Surrogate-model predictions

Q: What does ML-estimated HSE give for Al on Hf's site next to interstitial N in monoclinic HfO2 (P21/c) (remark: shallow levels aren't counted)?
A: The (0/2−) charge transition level below the CBM is 2.62 eV.